Approximate values: calculated results with some random noise added.

What does approximate HSE06 give for the association energy (isolated defects minus complex) for neutral pair from neutral constituents of a defect pair of substitutional tellurium on the phosphorus site and substitutional nitrogen on the phosphorus site in cubic GaP? about 0.22 eV.
Modelling P-4m2 InGaP2(112) [zincblende (110)] on P-4m2 CdZnTe2(100) [zincblende (110)] with approximate r²SCAN+rVV10 with HSE06 band edges, one finds that the valence-band edge of InGaP2 above that of CdZnTe2 is about -0.02 eV.
With approximate r²SCAN+rVV10 with HSE06 band edges, the valence-band edge of PtS above that of Sr2Ge for the tetragonal PtS(112)/orthorhombic Sr2Ge(001) interface is -0.43 eV.
According to approximate PBE0, the association energy (isolated defects minus complex) for F_O′ + F_O′ → (F_O-F_O)′′ for a defect pair of substitutional fluorine on the oxygen site and substitutional fluorine on the oxygen site in θ-Al2O3 equals 0.8 eV.
If approximate HSE06 is used for the interface of Si on Si0.75Ge0.25(001) (remark: the alloy is an ordered stand-in), the resulting conduction-band edge of Si above that of Si0.75Ge0.25 is -0.1 eV.
The table lists the approximate HSE06 migration barrier for 3D diffusion for Cu_i diffusion in AlAs (F-43m, cubic, zinc-blende, singly positive) as about 0.76 eV.
Approximate HSE06 | Ru migration by the interstitial mechanism in ZnSe (F-43m, zinc-blende, charge 0, unpaired electrons: 2) | migration barrier for 3D diffusion | 0.94 eV
Evaluating the metastable (+1/0) thermodynamic transition level above the valence band edge for a defect pair of substitutional sulfur on the oxygen site and substitutional barium on the hafnium site in monoclinic HfO2 with approximate r²SCAN gives 0.65 eV.
The predicted valence-band edge of PtSeS above that of Bi2Te2S for Bi2Te2S on PtSeS (remark: this method failed a lab check: barrier for holes), using approximate r²SCAN+rVV10 with HSE06 band edges, is -1.1 eV.
When a defect pair of substitutional phosphorus on the silicon site and substitutional magnesium on the silicon site in β-Si3N4 is treated with approximate PBE0, the association energy (isolated defects minus complex) for Mg_Si^{×} + P_Si^{•} → (Mg_Si-P_Si)^{•} is 0.57 eV.
The predicted segregation energy from bulk Si0.5Ge0.5 for Te_Ge or Te_Si at the Si0.5Ge0.5/Ge(001) heterointerface (1.55×10¹⁴ per cm²) (remark: the alloy is an ordered stand-in), using approximate HSE06, is about 0.11 eV.
The approximate r²SCAN number for the migration barrier for 3D diffusion of Sb_i diffusion in AlAs (F-43m, cubic, zinc-blende, singly negative) (remark: In r2SCAN a form with the displaced host atom further from the guest, or the host further rearranged, lies up to 0.6 eV below the lowest compact form) is about 0.51 eV.
[approximate r²SCAN] The dopant energy on the Ga sublattice deep inside In0.5Ga0.5P, relative to the primary interface site for Be in place of Al, Ga or In at the interface of In0.5Al0.5P on In0.5Ga0.5P(001) (1.55×10¹⁴ per cm²) is about -0.03 eV.
According to approximate r²SCAN, the (0/-2) thermodynamic transition level above the valence band edge for Al on Ga's site next to a vacancy of Ga in InGaZnO4 (P2/m, an ordered alloy) (remark: the host may rearrange around Al_Ga–v_Ga(0); Al_Ga–v_Ga can rearrange into a lower defect) equals about 0.73 eV.
If you need the migration barrier Em in the [0 1 0] direction for Cu migration by the interstitial mechanism in Ga2O3 (C2/m, β-phase, charge +2, unpaired electrons: 1), approximate r²SCAN gives about 0.3 eV.
[approximate r²SCAN] The dopant energy on the Si sublattice deep inside Si0.75Ge0.25, relative to the primary interface site for an interfacial Mg_Ge or Mg_Si defect in the Si0.75Ge0.25/Si(001) heterostructure (1.69×10¹⁴ per cm²) (remark: the alloy is an ordered stand-in) is -0.09 eV.
Approximate PBE0 | N on O's site next to Ti on Zr's site in monoclinic ZrO2 (P21/c) | (+2/-1) thermodynamic transition level above the valence band edge | about 3.0 eV
